Estimates for ideal, clean interfaces

At the surrogate r2SCAN+rVV10 level, δ-Ni2Si(100) on top of antifluorite Na2O(111) (remark: this method failed a lab check: work of separation) shows a work of separation per unit area of 1.7 J/m2.
According to surrogate r2SCAN+rVV10, cubic LaPt2(111) on top of tetragonal HgCdTe2(100) [zincblende (110)] (remark: this method failed a lab check: work of separation) has a work of separation per unit area of 1.76 J/m2.
At the surrogate r2SCAN+rVV10 level, cubic SrTiO3(100) on top of cubic LaN(100) shows a work of separation per unit area of 3.36 J/m2.
At the surrogate r2SCAN+rVV10 level, monoclinic YTaO4(010) on top of rhombohedral B6P(10-11) shows a work of separation per unit area of 2.02 J/m2.
At the surrogate r2SCAN+rVV10 level, tetragonal Zr9S2(101) on top of hexagonal AlN(11-20) (remark: this method failed a lab check: work of separation) shows a work of separation per unit area of 2.4 J/m2.
According to surrogate r2SCAN+rVV10, hexagonal FeSn(0001) on top of hexagonal BeO(11-20) (remark: this method failed a lab check: work of separation) has a work of separation per unit area of 0.76 J/m2.
According to surrogate r2SCAN+rVV10, orthorhombic CaAg(010) on top of hexagonal Cd(10-11) has a work of separation per unit area of 1.53 J/m2.
According to surrogate r2SCAN+rVV10, tetragonal NbAs(001) on top of rhombohedral BaSnF6(01-12) (remark: this method failed a lab check: work of separation) has a work of separation per unit area of 2.3 J/m2.
At the surrogate r2SCAN+rVV10 level, R-3c Ni3C(10-14) on I41/amd MoB(001) shows a work of separation per unit area of 4.57 J/m2.
At the surrogate r2SCAN+rVV10 level, tetragonal Ta2Si(101) on top of rhombohedral RbTbS2(10-11) (remark: this method failed a lab check: work of separation) shows a work of separation per unit area of 1.11 J/m2.
According to surrogate r2SCAN+rVV10, P-3m1 Ag2F(01-11) on I41/amd Sn(100) has a work of separation per unit area of 1.24 J/m2.
At the surrogate r2SCAN+rVV10 level, P42/mnm CoGa3(111) on Fm-3m Au(111) shows a work of separation per unit area of 2.29 J/m2.
According to surrogate r2SCAN+rVV10, rhenium diboride-type ReB2(11−20) covered by Ca(111) (remark: this method has passed no lab check, and failed one on pairs that react) has an interface separation energy of 2.98 J/m2.
According to surrogate r2SCAN+rVV10, hexagonal SrAgP(10-14) on top of orthorhombic As2O5(100) has a work of separation per unit area of 2.45 J/m2.
At the surrogate r2SCAN+rVV10 level, bct Pa(101) on top of hexagonal ZnO(0001)A (remark: this method failed a lab check: work of separation) shows a work of separation per unit area of 4.5 J/m2.
At the surrogate r2SCAN+rVV10 level, hexagonal Hf(0001) on top of tetragonal Ca4Sb2O(001) (remark: this method failed a lab check: work of separation) shows a work of separation per unit area of 1.39 J/m2.
At the surrogate r2SCAN+rVV10 level, antiperovskite Ti3AlC(110) on top of tetragonal SrS2(112) (remark: this method failed a lab check: work of separation) shows a work of separation per unit area of 3.57 J/m2.
According to surrogate r2SCAN+rVV10, D8m V5Si3(100) on top of tetragonal TaAs(001) has a work of separation per unit area of 5.83 J/m2.
According to surrogate r2SCAN+rVV10, tetragonal TiAl3(001) on top of CsCl-type NdZn(110) has a work of separation per unit area of 2.52 J/m2.
According to surrogate r2SCAN+rVV10, Fm-3m VN(100) on R-3m CuRhO2(01-12) (remark: this method failed a lab check: work of separation) has a work of separation per unit area of 1.72 J/m2.
At the surrogate r2SCAN+rVV10 level, tetragonal Cr5B3(112) on top of trigonal Ag2BaS2(0001) (remark: this method failed a lab check: work of separation) shows a work of separation per unit area of 2.05 J/m2.
At the surrogate r2SCAN+rVV10 level, P21 HfZrO4(001) [ferroelectric hafnia (100)] on I4/mmm CaO2(001) shows a work of separation per unit area of 0.88 J/m2.
At the surrogate r2SCAN+rVV10 level, orthorhombic Nb2C(011) on top of zircon-type TbVO4(110) (remark: this method failed a lab check: work of separation) shows a work of separation per unit area of 2.01 J/m2.
According to surrogate r2SCAN+rVV10, Pm-3m RuAl(110) on P42/mnm MgF2(110) (remark: this method failed a lab check: work of separation) has a work of separation per unit area of 0.66 J/m2.
According to surrogate r2SCAN+rVV10, monoclinic TaTe2(20-1) on top of cubic LuS(100) has a work of separation per unit area of 0.98 J/m2.
According to surrogate r2SCAN+rVV10, trigonal PtSe2(0001) on top of trigonal HfSe2(0001) (remark: this method failed a lab check: work of separation) has a work of separation per unit area of 0.34 J/m2.
At the surrogate r2SCAN+rVV10 level, antifluorite Na2O(110) on top of cubic GaP(110) shows a work of separation per unit area of 1.57 J/m2.
According to surrogate r2SCAN+rVV10, tetragonal MnIr(112) on top of cubic SnTe(110) (remark: this method failed a lab check: work of separation) has a work of separation per unit area of 2.18 J/m2.
According to surrogate r2SCAN+rVV10, α-Ta(100) on top of orthorhombic TaNi3(001) has a work of separation per unit area of 4.73 J/m2.
At the surrogate r2SCAN+rVV10 level, F-43m ScAuSn(100) on Fm-3m LiI(100) shows a work of separation per unit area of 0.43 J/m2.
At the surrogate r2SCAN+rVV10 level, rock-salt InTe(100) on top of Cu3Au-type PaIr3(100) shows a work of separation per unit area of 2.57 J/m2.
At the surrogate r2SCAN+rVV10 level, cubic Nb3Ge(100) on top of B2 VTc(110) shows a work of separation per unit area of 4.42 J/m2.